crystal	space group	functional	linear birefringence
F₆InLiNa₂	P2₁/c, #14	ML-PBE0, of the electrons alone, at long wavelengths	0.004
GaH₅Sr	Pnma, #62	ML-HSE06	0.046
spinel zinc manganese oxide	-	ML-HSE06	0.280
Mg₅O₆Sr	C2/m, #12	ML-HSE06	0.007
BRbSe₂	C2/m, #12	ML-HSE06	0.351
HfMg₂O₄	P4₂/ncm, #138	ML-r²SCAN, of the electrons alone, at long wavelengths	0.047
As₂Cu₃O₈	Cmce, #64	ML-HSE06	0.095
CoF₆KRh	P312, #149	ML-HSE06	0.162
MnO₃Sc	P6₃cm, #185	ML-r²SCAN+U and HSE06	0.133
Al₂N₄SiZn	Pmc2₁, #26	ML-r²SCAN	0.035
Ag₂CaF₈Ti	P2/m, #10	ML-HSE06	0.077
CdO₄SrZn₂	Cm, #8	ML-r²SCAN	0.056
O₈TeTi₃	P2, #3	ML-HSE06	0.202
K₆Mo₂O₉	P1, #1	ML-r²SCAN	0.015
Nd2(CN2)3	R-3c	ML-r²SCAN	0.506
C₈H₁₀I₂CoAs₄O₂	C2/c, #15	ML-HSE06	0.293